crystal & symmetry & system & functional & remark & result \\
\hline
Cs12UPa3BrO13 & R-3m & - & ML-PBEsol & - & formation energy per atom -2.22 eV/atom \\
Cs$_{3}$AuGe$_{4}$ (cesium gold germanide) & Pmmn & Au vacancy defect (Vac$_{\mathrm{Au}}$) & ML-HSE06 & further charges may be stable & (0/-) thermodynamic transition level above the valence band edge 0.64 eV \\
Ta$_{2}$Si/InAlAs$_{2}$(001) stack & - & - & ML-r2SCAN & - & areal energy density of the interface 1.25 J m-2 \\
Sc2Pt2O7 & Fd-3m & - & ML-HSE06 & without LO-TO splitting & highest Γ-point phonon frequency 759 cm-1 \\